Surrogate-model predictions

crystal, space group, system, functional, remark, result
monoclinic HfO2, P21/c, Ta on Hf's site next to interstitial Co, ML-estimated HSE06, -, E_b (energy cost of separating the pair) for Ta(Hf)• + Coᵢ••• -> (Ta(Hf)-Coᵢ)•••• -0.56 eV
monoclinic gallia, -, nearest-neighbor Zn(Ga)–Te(O) pair, ML-predicted HSE06, -, E_b (energy cost of separating the pair) for Te(O)•••• + Zn(Ga)• -> (Te(O)-Zn(Ga))••••• 2.79 eV
C, Fd-3m, "Ti migration by the interstitial mechanism, diamond-cubic, charge +4", ML-estimated r2SCAN, -, migration barrier 2.39 eV
diamond cubic elemental silicon, Fd3̄m, nearest-neighbor Crᵢ–Clᵢ pair, ML-HSE06, -, E_b (energy cost of separating the pair) for Clᵢ• + Crᵢ• -> (Clᵢ-Crᵢ)•• 0.14 eV
α-quartz silicon(IV) oxide, P3₂21, nearest-neighbor Cuᵢ–Li(Si) pair, ML-estimated HSE06, -, E_b (energy cost of separating the pair) for Li(Si)′ + Cuᵢ• -> (Li(Si)-Cuᵢ)× 3.45 eV
cubic yttrium(III) oxide, -, nearest-neighbor F(O)–Be(Y) pair, ML-predicted HSE06, -, E_b (energy cost of separating the pair) for Be(Y)′ + F(O)× -> (Be(Y)-F(O))′ 0.78 eV
MgO, Fm-3m, "Cl migration by the vacancy mechanism, rock-salt, on O's site, paired with a vacancy of O, charge +3", ML-r2SCAN, -, migration barrier 2.33 eV
hexagonal boron nitride, -, nearest-neighbor S(N)–Mo(B) pair, surrogate HSE06, -, E_b (energy cost of separating the pair) for Mo(B)′ + S(N)• -> (Mo(B)-S(N))× 2.64 eV
monoclinic ZrO2, P21/c, Sc on Zr's site next to interstitial Cu, ML-HSE06, -, E_b (energy cost of separating the pair) for Fermi level in the middle of the gap 0.54 eV
zinc-blende GaP, F-43m, Mo on Ga's site next to interstitial O, ML-predicted HSE06, -, E_b (energy cost of separating the pair) for neutral pair from neutral constituents 0.28 eV
ordered Hf₀.₅Zr₀.₅O₂, Pc, "nearest-neighbor Coᵢ–B(Zr) pair, modeled as an ordered alloy", ML-HSE06, -, E_b (energy cost of separating the pair) for Fermi level in the middle of the gap 1.76 eV
rutile GeO2, P42/mnm, Be on Ge's site next to interstitial F, estimated HSE06, shallow levels aren't counted, (0/1+) defect level above the top of the valence band 0.54 eV
rutile tin(IV) oxide, -, nearest-neighbor Y(Sn)–Ge(Sn) pair, estimated HSE06, -, E_b (energy cost of separating the pair) for Ge(Sn)× + Y(Sn)× -> (Ge(Sn)-Y(Sn))× 0.5 eV
zinc-blende gallium monoarsenide, F4̄3m, nearest-neighbor Ca(Ga)–B(Ga) pair, ML-HSE06, -, E_b (energy cost of separating the pair) for B(Ga)× + Ca(Ga)′ -> (B(Ga)-Ca(Ga))′ 0.22 eV
wurtzite GaN, P63mc, interstitial K next to interstitial Mn, ML-predicted HSE06, -, E_b (energy cost of separating the pair) for Kᵢ• + Mnᵢ•• -> (Kᵢ-Mnᵢ)••• -0.7 eV
sapphire (aluminium oxide), -, nearest-neighbor Ni(Al)–F(O) pair, ML-estimated HSE06, -, E_b (energy cost of separating the pair) for F(O)• + Ni(Al)× -> (F(O)-Ni(Al))• 0.27 eV